Machine-learning estimates, not calculations

[surrogate r2SCAN+rVV10] RuAl (110)/WO3 (001) (monoclinic tungsten trioxide type) (remark: this method failed a lab check: a work of adhesion's change between two substrates): interface separation energy = 1.13 J/m²
[surrogate r2SCAN+rVV10] cubic LaB6 (111) on a cubic Pb (111) substrate: work of separation per unit area = 0.91 J/m²
[surrogate r2SCAN+rVV10] orthorhombic MoGe2 (101) on a rhombohedral YOF (0001) substrate (remark: this method failed a lab check: work of separation): work of separation per unit area = 0.6 J/m²
[surrogate r2SCAN+rVV10] tetragonal RuO2 (100) on a monoclinic YTaO4 (001) substrate (remark: this method failed a lab check: work of separation): work of separation per unit area = 1.21 J/m²
[surrogate r2SCAN+rVV10] cubic ScF3 (100) on a tetragonal MgGeAs2 (100) substrate: work of separation per unit area = 1.23 J/m²
[surrogate r2SCAN+rVV10] C2/m Ni3Sn4(100) on P21/c ZnAs2(100) (remark: this method failed a lab check: work of separation): work of separation per unit area = 1.72 J/m²
[surrogate r2SCAN+rVV10] hexagonal AgAlO2 (10-10) on a rhombohedral CuGaO2 (01-12) substrate: work of separation per unit area = 1.28 J/m²
[surrogate r2SCAN+rVV10] cubic Nb (110) on a hexagonal NiAs (10-11) substrate: work of separation per unit area = 3.98 J/m²
[surrogate r2SCAN+rVV10] monoclinic Ca3WO6 (10-1) on a monoclinic LaTaO4 (100) substrate: work of separation per unit area = 1.25 J/m²
[surrogate r2SCAN+rVV10] Cmcm CrB(010) on Pm-3m Sr3BiN(100) (remark: this method failed a lab check: work of separation): work of separation per unit area = 1.65 J/m²
[surrogate r2SCAN+rVV10] rhombohedral PdCoO2 (01-12) on a tetragonal Bi2O2Te (103) substrate (remark: this method failed a lab check: work of separation): work of separation per unit area = 1.09 J/m²
[surrogate r2SCAN+rVV10] P6/mmm TiB2(0001) on I4/mmm Ba4As2O(101) (remark: this method failed a lab check: work of separation): work of separation per unit area = 1.76 J/m²